the MnP-type NiGe(011)/Ga(010) interface was studied in ML-r2SCAN+rVV10, where its equilibrium interfacial distance d0 equals 1.60 Å.

Al(111) on Ti-ended Ti3SiC2(0001) (312 MAX structure) was studied in ML-r2SCAN+rVV10, where its equilibrium interfacial distance d0 equals 2.33 Å.